Learned estimates of DFT results for real and hypothetical materials (not simulated directly):

| Formula | Space group | System | Method | Remark | Result |
|---|---|---|---|---|---|
| Immm RbO(011) on I4/mmm K2HgO2(001) | - | - | ML-r2SCAN+rVV10 with HSE06 band edges | - | barrier height for holes going from the film to the substrate 1.4 eV |
| orthorhombic CsGdMgTe3 | Cmcm | neutral Te vacancy, Te-rich | ML-r²SCAN | - | ΔEf 3.6 eV |
| amorphous B-Ti-Te-O (cation ratio B:Ti:Te = 47:34:19) | - | - | ML-r2SCAN with HSE06's shift | a learned potential made the glass; this method failed a lab check | estimated optical band gap Eg from the Tauc plot 4.0 eV |
| orthorhombic BaYInTe3 | Cmcm | Te vacancy, in the growth that favours it most | ML-r2SCAN+rVV10 with HSE06 band edges | further charges may be stable | formation energy ΔEf with the Fermi level at the center of the bandgap 2.3 eV |